Estimates for ideal, clean interfaces

BaCu2O2(001)/SiSe2(110) by surrogate r2SCAN+rVV10 => separation work 0.66 J/m²
LaCu2(0001)/CaCrO4(100) by surrogate r2SCAN+rVV10 (remark: this method failed a lab check: work of separation) => separation work 2.93 J/m²
Ta(100)/triclinic HfZrO4(001) [baddeleyite (001)] by surrogate r2SCAN+rVV10 (remark: this method failed a lab check: work of separation) => separation work 2.41 J/m²
Fm-3m K2SiF6(110) on Pnma CaTiO3(001) by surrogate r2SCAN+rVV10 => separation work 0.51 J/m²
LaH2(110)/NiSb(10-11) by surrogate r2SCAN+rVV10 => separation work 1.78 J/m²
Ti3AlC2(0001)/TiAl3(101) by surrogate r2SCAN+rVV10 => separation work 3.56 J/m²
ZrB12(110)/cubic CdS(110) by surrogate r2SCAN+rVV10 (remark: this method failed a lab check: work of separation) => separation work 1.64 J/m²
CsCl(110)/Ba2CaWO6(101) by surrogate r2SCAN+rVV10 => separation work 0.75 J/m²
IrO2(100)/Gd2O3(110) by surrogate r2SCAN+rVV10 (remark: this method failed a lab check: work of separation) => separation work 2.56 J/m²
Cs2S(100)/MgS(100) by surrogate r2SCAN+rVV10 => separation work 0.26 J/m²
Ag(110)/CoAsS(010) by surrogate r2SCAN+rVV10 (remark: this method failed a lab check: work of separation) => separation work 1.23 J/m²
Cr3Si(100)/NaI(110) by surrogate r2SCAN+rVV10 (remark: this method failed a lab check: work of separation) => separation work 0.78 J/m²
BaCu2O2(100)/MoSe2(0001) by surrogate r2SCAN+rVV10 => separation work 0.59 J/m²
PdAs2(110)/BaZrO3(100) by surrogate r2SCAN+rVV10 (remark: this method failed a lab check: work of separation) => separation work 0.74 J/m²
TiGe2(010)/Tc(10-10) by surrogate r2SCAN+rVV10 => separation work 3.9 J/m²
Ti3Se4(10-10)/InSe(0001) [P-6m2] by surrogate r2SCAN+rVV10 (remark: this method failed a lab check: work of separation) => separation work 0.63 J/m²
RbTmO2(0001)/BAs(111)B by surrogate r2SCAN+rVV10 => separation work 0.52 J/m²
P63/mmc NbSe2(0001) on Pnma PdGe(011) by surrogate r2SCAN+rVV10 => separation work 0.97 J/m²
ZrRh3(111)/AlF3(0001) by surrogate r2SCAN+rVV10 (remark: this method failed a lab check: work of separation) => separation work 1.33 J/m²
VP(10-10)/ZnSe2(100) by surrogate r2SCAN+rVV10 (remark: this method failed a lab check: work of separation) => separation work 1.45 J/m²
LaCu2(10-11)/Lu(10-10) by surrogate r2SCAN+rVV10 => separation work 2.49 J/m²
Ti3Al(10-10)/SrAl4O7(100) by surrogate r2SCAN+rVV10 (remark: this method failed a lab check: work of separation) => separation work 2.09 J/m²
Cu2S(101)/ScF3(110) by surrogate r2SCAN+rVV10 => separation work 0.39 J/m²
Ti3SiC2(0001)/Fe3O4(111) by surrogate r2SCAN+rVV10 => separation work 4.41 J/m²
TaO2(100)/AlF3(10-14) by surrogate r2SCAN+rVV10 (remark: this method failed a lab check: work of separation) => separation work 2.04 J/m²
Ag2F(10-10)/4H SiC(10-10) by surrogate r2SCAN+rVV10 (remark: this method failed a lab check: work of separation) => separation work 2.79 J/m²
Cu3Al(001)/As2Te3(100) by surrogate r2SCAN+rVV10 (remark: this method failed a lab check: work of separation) => separation work 1.03 J/m²
Pm-3m Pd3Sn(110) on F-43m SiGe(110) by surrogate r2SCAN+rVV10 (remark: this method failed a lab check: work of separation) => separation work 3.05 J/m²
LaZn(110)/Si(110) by surrogate r2SCAN+rVV10 (remark: this method failed a lab check: work of separation) => separation work 2.81 J/m²
NbAs(101)/TaN(10-10) [P-6m2] by surrogate r2SCAN+rVV10 => separation work 1.83 J/m²
NiSi(001)/Li3Sb(100) by surrogate r2SCAN+rVV10 (remark: this method failed a lab check: work of separation) => separation work 1.74 J/m²
AgMg(110) deposited on bismite-type Bi2O3(010) by surrogate r2SCAN+rVV10 (remark: this method failed a lab check: a work of adhesion's change between two substrates) => ideal work of separation (W_sep) 0.75 J/m²